Read every value below as a machine-learned estimate of what the stated method would give, not as a calculation or measurement. Some random noise has been added.

Estimated HSE06 pair binding energy (energy of the isolated neutral defects minus that of the neutral pair) for the 1NN complex of a single Ag atom replacing Ge with an interstitial Nb atom in germanium: 2.0 eV.
The neutral-state binding energy that estimated HSE06 assigns to a pair of adjacent defects in SiGe, ordered as zinc blende (the real alloy is random) comprising a single vanadium interstitial and Al substituting for Si is 1.22 eV.
At the estimated HSE06 level, the pair binding energy for a pair of adjacent defects in silicon comprising one Hf atom in place of a host Si atom and substitutional P (remark: all defects neutral) is about 0.9 eV.
With the estimated HSE06 functional, the total binding energy (fully separated minus clustered, neutral charge states throughout) for a vacant site bordered by three Te and one B in substitutional positions in Si (Fd-3m) works out to 9.1 eV.
Estimated HSE06 puts the complex binding energy (sum of the two neutral formation energies minus that of the neutral pair) for the Br-on-Ge substitution paired with interstitial Zr at nearest-neighbour distance in SiGe, ordered as zinc blende (the real alloy is random) at about 2.41 eV.
Modelling a dopant-vacancy complex of composition B3V in Ge with an extra Pt atom between lattice sites attached with estimated HSE06, one finds that the trapping energy (energy released when the neutral cluster binds one more neutral interstitial) is 4.18 eV.
Modelling substitutional Zn on the Ge site and a single Ge vacancy in adjacent positions in the SiGe, ordered as zinc blende (the real alloy is random) lattice with estimated HSE06, one finds that the binding energy (cost of moving the two defects far apart, all species neutral) is about 1.71 eV.
This section concerns interstitial W and the Co_i defect side by side in germanium, whose neutral-pair binding energy in estimated HSE06 is about 1.8 eV.
When the nearest-neighbour configuration of As at a site normally held by Ge and Pt occupying one Ge site in Ge is treated with estimated HSE06, the pair binding energy (neutral charge states, negative if unbound) is 1.3 eV.
As for a defect pair in SiGe (F-43m) with an empty Si lattice site next to the Zn-on-Ge substitution, the binding energy (cost of moving the two defects far apart, all species neutral) with estimated HSE06 comes out at 1.63 eV.
Our estimated HSE06 estimate of the neutral-pair binding energy for La occupying one Ge site as a nearest neighbour of interstitial Sc in SiGe, ordered as zinc blende (the real alloy is random) is about 2.4 eV.
The value we adopt for the estimated HSE06 binding energy (drop in energy from two distant neutral defects to one neutral pair) of SiGe, ordered as zinc blende (the real alloy is random) containing Nb on the Ge sublattice and the S_i defect as nearest neighbours is about 2.5 eV.
The predicted binding energy of the added interstitial for a vacant site bordered by three Al in substitutional positions in silicon with an extra Pd atom between lattice sites attached (remark: all defects neutral), using estimated HSE06, is about 2.76 eV.
